TeOsBr₆ in C2/c was studied in ML-r²SCAN+rVV10 shifted to the HSE06 gap, where its estimated excess of the optical onset over the energy gap equals 0.09 eV.
Within ML-r²SCAN shifted to the HSE06 gap, Sr₂Ba₂As₂O in P2₁ is found to have an estimated excess of the optical onset over the energy gap of 0.05 eV.
Within ML-r²SCAN+rVV10 shifted to the HSE06 gap, ordered Mg₀.₅Hg₀.₅S₂ in P2₁/c is found to have an estimated excess of the optical onset over the energy gap of 0.34 eV.
Mo₂ScO₅ in Cmcm was studied in ML-r²SCAN+U shifted to the HSE06 gap, where its estimated excess of the optical onset over the energy gap equals 0.17 eV.
Within ML-r²SCAN+rVV10 shifted to the HSE06 gap, Cu₂P₁₃H₁₂CN₁₁ in P2₁/c is found to have an estimated excess of the optical onset over the energy gap of 0.12 eV.
Within ML-r²SCAN shifted to the HSE06 gap, CaScO(SbO₄) in C2/c is found to have an estimated excess of the optical onset over the energy gap of 0.29 eV.
LiAuF₄ in Fddd was studied in ML-r²SCAN shifted to the HSE06 gap, where its estimated excess of the optical onset over the energy gap equals 0.35 eV.
Within ML-r²SCAN shifted to the HSE06 gap, Ca₂MgZn₇F₂₀ in P2₁ is found to have an estimated excess of the optical onset over the energy gap of 0.87 eV.
Within ML-r²SCAN shifted to the HSE06 gap with spin–orbit coupling, Ca₃Bi₂S₆ in R3̄m is found to have an estimated excess of the optical onset over the energy gap of 0.21 eV.
Within ML-r²SCAN shifted to the HSE06 gap, Zn₂SiO₅ in Imm2 is found to have an estimated excess of the optical onset over the energy gap of 0.46 eV.
Cs₂PtH₄ in Aea2 was studied in ML-r²SCAN+rVV10 shifted to the HSE06 gap, where its estimated excess of the optical onset over the energy gap equals 0.10 eV.
Ra₂UO₅ in C2/c was studied in ML-r²SCAN shifted to the HSE06 gap, where its estimated excess of the optical onset over the energy gap equals 0.56 eV.
Within ML-r²SCAN shifted to the HSE06 gap, BaMnO₂ in I4₁/amd is found to have an estimated excess of the optical onset over the energy gap of 0.55 eV.
Within ML-r²SCAN shifted to the HSE06 gap, Na₆AmUO₁₀ in C2 is found to have an estimated excess of the optical onset over the energy gap of 0.06 eV.
BeCl₂·4H₂O in P2₁/c was studied in ML-r²SCAN+rVV10 shifted to the HSE06 gap, where its estimated excess of the optical onset over the energy gap equals 0.19 eV.
Within ML-r²SCAN+rVV10 shifted to the HSE06 gap, Ge10H18Cl4O4S3 in P-1 is found to have an estimated excess of the optical onset over the energy gap of 0.10 eV.